Surrogate-model predictions

formula & functional & remark & result \\
\hline
I4/mcm TiSb2(110) on Pnma LaGaO3(110) & estimated r2SCAN+rVV10 & this method failed a lab check: work of separation & interface separation energy 1.19 J/m2 \\
trigonal SrMg$_{2}$Sb$_{2}$(10$\bar{1}$1) covered by CrB-type TaB(010) & estimated r2SCAN+rVV10 & this method failed a lab check: work of separation & interface separation energy 1.91 J/m2 \\
CuAu(101) coating on AlPO$_{4}$(10$\bar{1}$2) & estimated r2SCAN+rVV10 & this method failed a lab check: a work of adhesion's change between two substrates & work of interfacial separation per unit area 0.58 J/m2 \\
fcc Au(111) covered by fcc Ac(111) & estimated r2SCAN+rVV10 & - & interface separation energy 2.75 J/m2 \\
bcc Li(100) covered by cubic TaIr$_{3}$(100) & estimated r2SCAN+rVV10 & - & interface separation energy 3.35 J/m2 \\
cubic Cs$_{2}$GeF$_{6}$(111) covered by hexagonal AlN(0001)A & estimated r2SCAN+rVV10 & - & interface separation energy 1.03 J/m2 \\
tetragonal InGaSb$_{2}$(100) [zincblende (110)] covered by hexagonal Ru(0001) & estimated r2SCAN+rVV10 & this method failed a lab check: work of separation & interface separation energy 2.29 J/m2 \\
cubic ZnSe$_{2}$(100) covered by hexagonal VP(10$\bar{1}$0) & estimated r2SCAN+rVV10 & this method failed a lab check: work of separation & interface separation energy 1.45 J/m2 \\
Sn(100) coating on B$_{2}$O$_{3}$(01$\bar{1}$1) & estimated r2SCAN+rVV10 & this method failed a lab check: a work of adhesion's change between two substrates & work of interfacial separation per unit area 0.25 J/m2 \\
cubic AgCl(100) covered by anti-PbCl2-type Cs$_{2}$S(001) & estimated r2SCAN+rVV10 & - & interface separation energy 0.71 J/m2 \\
trigonal Ag$_{2}$BaS$_{2}$(0001) covered by cubic ZrN(100) & estimated r2SCAN+rVV10 & this method failed a lab check: work of separation & interface separation energy 1.05 J/m2 \\
orthorhombic PbCl$_{2}$(001) covered by monoclinic BiO$_{2}$(111) & estimated r2SCAN+rVV10 & - & interface separation energy 0.55 J/m2 \\
hexagonal Pm(0001) covered by cubic TaIr$_{3}$(111) & estimated r2SCAN+rVV10 & - & interface separation energy 3.8 J/m2 \\
tetragonal Ti$_{4}$O$_{5}$(101) covered by trigonal Sc$_{2}$C(0001) & estimated r2SCAN+rVV10 & - & interface separation energy 2.75 J/m2 \\
hexagonal LaSeF(10$\bar{1}$2) covered by tetragonal KrF$_{2}$(112) & estimated r2SCAN+rVV10 & - & interface separation energy 1.89 J/m2 \\
Pnma Na2S5(110) on Fm-3m NaCl(100) & estimated r2SCAN+rVV10 & - & interface separation energy 0.21 J/m2 \\
tetragonal Ba$_{2}$CaWO$_{6}$(110) covered by cubic CdS(110) & estimated r2SCAN+rVV10 & - & interface separation energy 0.9 J/m2 \\
tetragonal AlInAs$_{2}$(100) [zincblende (110)] covered by tetragonal LaOF(100) & estimated r2SCAN+rVV10 & - & interface separation energy 1.85 J/m2 \\
Rh(111) coating on Mo$_{2}$B(101) & estimated r2SCAN+rVV10 & this method has passed no lab check, and failed one on pairs that react & work of interfacial separation per unit area 5.14 J/m2 \\
I4/mcm Pt3Ge(101) on Pm-3m ScAl3(111) & estimated r2SCAN+rVV10 & - & interface separation energy 3.96 J/m2 \\
Pm-3n V3Sn(110) on Cmcm Fe3Al2Si4(010) & estimated r2SCAN+rVV10 & - & interface separation energy 4.9 J/m2 \\
P4/mmm Sr2Nb5O9(001) on I41/amd YSi2(001) & estimated r2SCAN+rVV10 & - & interface separation energy 1.54 J/m2 \\
trigonal Sb$_{2}$Te(0001) covered by CsCl-type HoHg(110) & estimated r2SCAN+rVV10 & - & interface separation energy 1.5 J/m2 \\
hexagonal ZrB$_{2}$(0001) covered by tetragonal Ti$_{2}$N(110) & estimated r2SCAN+rVV10 & - & interface separation energy 6.19 J/m2 \\